Formula & Space group & Functional & Index of refraction n for 589 nm light \\
\hline
MgLa$_{2}$O$_{4}$ & Pnma & ML-r2SCAN shifted to the HSE06 gap & 1.93 \\
RbAgRuCl6 & P-31c & ML-r2SCAN+rVV10 shifted to the HSE06 gap & 1.92 \\
SnPSe & Pca2$_{1}$ & ML-r2SCAN shifted to the HSE06 gap & 4.70 \\
BaCaSi4O4N4 & P1 & ML-r2SCAN shifted to the HSE06 gap & 1.85 \\